Estimates, from a fitted model

# ML-estimated bulk modulus B [gigapascals]; ML-estimated melting temperature T_m [K]; ML-estimated volume per atom [Å³]; ML-estimated coefficient of linear thermal expansion [10⁻⁶/K]; ML-estimated thermal conductivity k [W/(m K)]
Si0.9In0.1S, 31.1, 1083, 22.5, 11.1, 2.19
Zn0.8Fe0.2Se, 60, 1489, 22.7, 8.6, 3.77
K2In4Se7, 19.9, 980, 30.5, 18.6, 0.97
SmAl9Co2, 97, 1442, 16.77, 12.5, 40.0
BaTm2O4, 124, 2382, 15.23, 10.6, 2.33
Dy2Ni7Ge4, 138, 1527, 14.45, 12.7, 11.0
HfNbNiC, 199, 2136, 13.65, 7.7, 18.0
Ca5Li2O8, 96, 1840, 12.27, 15.7, 7.3